Surrogate-model predictions

{"formula": "HfSiO4", "sg": "I41/amd", "case": "complex of lanthanum on the hafnium site and a V_Hf vacancy", "xc": "ML-estimated HSE06", "complex binding energy, La_Hf(-1) + v_Hf(-4) → La_Hf–v_Hf(-5) [eV]": -0.94}
{"formula": "zinc-blende InP", "sg": "F-43m", "case": "C on P's site next to interstitial C", "xc": "ML-estimated HSE06", "pair binding energy (C_P(-1) + C_i(+2) → C_P–C_i(+1)) [eV]": 2.29}
{"formula": "alpha-Al2O3", "case": "nearest-neighbour configuration of an extra Na atom between lattice sites and O at a site normally held by Al", "xc": "ML-predicted HSE06", "reaction energy gain for O_Al(-4) + Na_i(-1) → O_Al–Na_i(-5) [eV]": 3.31}
{"formula": "β-Si3N4", "sg": "P63/m", "case": "first-neighbour pair formed by a single Si vacancy and one I atom in place of a host N atom", "xc": "surrogate HSE06", "remark": "shallow levels aren't counted", "ε(-2/-3) above the valence band maximum [eV]": 4.46}
{"formula": "zinc-blende CdTe", "case": "W_Cd substitution beside gallium in place of one cadmium atom", "xc": "ML-estimated HSE06", "fixed-charge binding energy for Ga_Cd(+1) + W_Cd(0) → Ga_Cd–W_Cd(+1) [eV]": 0.1}
{"formula": "zinc-blende ZnS", "sg": "F-43m", "case": "substitutional Na on the Zn sublattice paired with a Cl_i interstitial", "xc": "estimated HSE06", "remark": "shallow levels aren't counted", "position of the 0/-1 level above the VBM [eV]": 1.52}
{"formula": "beta-Ga2O3", "case": "W occupying one Ga site paired with Na substituting for Ga at nearest-neighbour distance", "xc": "ML-HSE06", "binding energy (positive if they attract) (Fermi level at the conduction band's bottom) [eV]": 0.35}
{"formula": "BeO", "case": "interstitially diffusing B, q = +1, wurtzite", "xc": "ML-predicted r2SCAN", "long-range migration barrier [eV]": 1.15}